formula; symmetry; functional; absorptive part of the interband relative permittivity at 5 eV
orthorhombic Ca3Cu6Ni3Sr11; No. 43; ML-DFT (r2SCAN); 2.11
orthorhombic ordered In0.6Ga0.4SnP; No. 65; ML-r2SCAN+rVV10; 7.72
orthorhombic GaTe5Y2; No. 55; ML-DFT (r2SCAN); 9.5
tetragonal Au4Ba2Ge3Pd; No. 115; ML-DFT (r2SCAN); 6.36